Estimates for ideal, clean interfaces

At the ML-estimated r2SCAN+rVV10 level, nickel germanide (001) on top of SiGe(110) (remark: this method failed a lab check: work of separation) shows an ideal work of separation of 2.1 J/m^2. At the ML-estimated r2SCAN+rVV10 level, I-42m Cu2CdGeSe4(001) on I4/mcm Ba3TiS5(001) shows an ideal work of separation of 0.7 J/m^2. According to ML-estimated r2SCAN+rVV10, YIr2(111) on top of HoHg(111) has an ideal work of separation of 3.9 J/m^2. According to ML-estimated r2SCAN+rVV10, bismuth(0001) deposited on indium tantalate (−111) (remark: this method failed a lab check: a work of adhesion's change between two substrates) has an ideal work of separation of 0.4 J/m^2. According to ML-estimated r2SCAN+rVV10, indium(001) on top of rhombohedral barium titanate (11-20) (remark: this method failed a lab check: work of separation) has an ideal work of separation of 0.7 J/m^2. At the ML-estimated r2SCAN+rVV10 level, Fd-3m PrPt2(100) on I-42m Cu2CdSiTe4(001) (remark: this method failed a lab check: work of separation) shows an ideal work of separation of 1.7 J/m^2. According to ML-estimated r2SCAN+rVV10, Ni(111) on O-ended PtCoO2(0001) (delafossite structure) (remark: this method has passed no lab check, and failed one on pairs that react) has an ideal work of separation of 3.7 J/m^2. According to ML-estimated r2SCAN+rVV10, SrMg(111) on top of LiRhO2(0001) (remark: this method failed a lab check: work of separation) has an ideal work of separation of 1.9 J/m^2. According to ML-estimated r2SCAN+rVV10, strontium selenide (100) on top of potassium tetrachloropalladate(II) (001) has an ideal work of separation of 0.3 J/m^2. At the ML-estimated r2SCAN+rVV10 level, Zr2InN(10-10) on top of cobalt disilicide (111) shows an ideal work of separation of 2.2 J/m^2. At the ML-estimated r2SCAN+rVV10 level, FeAl3Si2(001) on top of iridium triarsenide (100) (remark: this method failed a lab check: work of separation) shows an ideal work of separation of 2.3 J/m^2. According to ML-estimated r2SCAN+rVV10, iridium(110) on top of palladium monotelluride (10-10) has an ideal work of separation of 2.8 J/m^2. At the ML-estimated r2SCAN+rVV10 level, copper germanium telluride (121) on top of thorium monotelluride (111) shows an ideal work of separation of 2.7 J/m^2. According to ML-estimated r2SCAN+rVV10, Fm-3m Co2MnSi(111) on R-3m RbDyO2(10-11) (remark: this method failed a lab check: work of separation) has an ideal work of separation of 1.2 J/m^2. According to ML-estimated r2SCAN+rVV10, P6/mmm NbAu2(11-20) on I41/a SrMoO4(001) (remark: this method failed a lab check: work of separation) has an ideal work of separation of 1.1 J/m^2. According to ML-estimated r2SCAN+rVV10, LiC(101) on top of silver aluminate (10-10) has an ideal work of separation of 0.6 J/m^2.